# Approximate values from a learned model (not simulated directly)

| Formula | Space group | System | Functional | Work function [eV] |
|---|---|---|---|---|
| Hf2In | I4/mcm | (101) surface | ML-PBEsol | 4.0 |
| Li<sub>2</sub>Ca<sub>3</sub>Y<sub>2</sub>GaO<sub>3</sub> | Pmm2 | (001) face | ML-r2SCAN | 2.6 |
| Ti<sub>6</sub>Sn<sub>2</sub>N | P2<sub>1</sub>/c | (001) face | ML-r2SCAN | 4.0 |
| Ti<sub>2</sub>Sc<sub>2</sub>CN<sub>3</sub> | R-3m | (10-10) face | ML-r2SCAN | 3.1 |